Surrogate-model predictions

formula, theory, remark, work of separation [J/m²]
RhSi(111) on a ZnO(0001)A substrate, estimated r2SCAN+rVV10, this method failed a lab check: work of separation, 3.46